Estimated by a model fitted to DFT

crystal	method	remark	work of separation [J/m²]
I4/mcm Ta5Si3(211) with an Im-3m Na(110) overlayer	ML-estimated r2SCAN+rVV10	-	1.3
P63/mmc Hf(10-11) with a P213 CoSi(110) overlayer	ML-estimated r2SCAN+rVV10	-	4.1
P42/n Zr3Ge(100) on I4/mmm Sr3Ti2O7(001)	ML-estimated r2SCAN+rVV10	this method failed a lab check: work of separation	2.1
Pnnm RuSb2(110) with a Fm-3m LaMg3(111) overlayer	ML-estimated r2SCAN+rVV10	this method failed a lab check: work of separation	2.6
P4/mmm MnPt(001) with a Cmcm YSi(111) overlayer	ML-estimated r2SCAN+rVV10	-	3
Pm-3n V3Sn(111) with an I41md TaAs(101) overlayer	ML-estimated r2SCAN+rVV10	-	3.8
R-3m KErS2(0001) with an I4/mmm Ba2HfS4(110) overlayer	ML-estimated r2SCAN+rVV10	-	0.3
P4/nmm LaOF(100) with a P-3m1 Ag2F(10-10) overlayer	ML-estimated r2SCAN+rVV10	this method failed a lab check: work of separation	1.3
Pnma MoGe2(100) on P63/mmc CrSb(0001)	ML-estimated r2SCAN+rVV10	-	2.7
R-3m RbLaSe2(11-20) with a Fm-3m PbF2(111) overlayer	ML-estimated r2SCAN+rVV10	-	0.8
I4/mmm OsAl2(001) with a P21/c TaON(11-1) overlayer	ML-estimated r2SCAN+rVV10	-	2.2
I-42d SiO2(100) with a P42/mnm MoO2(100) overlayer	ML-estimated r2SCAN+rVV10	this method failed a lab check: work of separation	2.6